Properties predicted by machine learning for known or invented materials (not simulated directly)

ML-HSE06 hybrid DFT gives La2NTeCl (R-3m, No. 166) an estimated E_gap of 2.17 eV.